Surrogate-model predictions

Sr (001)/TaSi$_2$ (0001) (C40 type) interface by ML-predicted r2SCAN+rVV10 (remark: this method has passed no lab check, and failed one on pairs that react) → work of separation W$_{sep}$ 1.87 J/m^2
P63/mmc Tm(0001) on P-3m1 Ni2In3(0001) by ML-predicted r2SCAN+rVV10 → work of separation W$_{sep}$ 2.88 J/m^2
cubic Ir$_2$P (110) with an orthorhombic ScGe (111) overlayer by ML-predicted r2SCAN+rVV10 → work of separation W$_{sep}$ 3.01 J/m^2
monoclinic Y$_2$Si$_2$O$_7$ (110) with a cubic ZrC (100) overlayer by ML-predicted r2SCAN+rVV10 (remark: this method failed a lab check: work of separation) → work of separation W$_{sep}$ 1.49 J/m^2
F-43m InAs(110) on Pm-3m Sr3BiN(110) by ML-predicted r2SCAN+rVV10 → work of separation W$_{sep}$ 0.7 J/m^2
rhombohedral ZnSnF$_6$ (01$\bar{1}$2) with a cubic NaCl (110) overlayer by ML-predicted r2SCAN+rVV10 → work of separation W$_{sep}$ 0.6 J/m^2
CuZn (110)/C-terminated W$_2$C (110) (ζ-Fe2N type) interface by ML-predicted r2SCAN+rVV10 (remark: this method has passed no lab check, and failed one on pairs that react) → work of separation W$_{sep}$ 2.65 J/m^2
Ce (001)/TiO2-terminated SrTiO$_3$ (001) (cubic perovskite type) interface by ML-predicted r2SCAN+rVV10 (remark: this method failed a lab check: a work of adhesion's change between two substrates) → work of separation W$_{sep}$ 2.46 J/m^2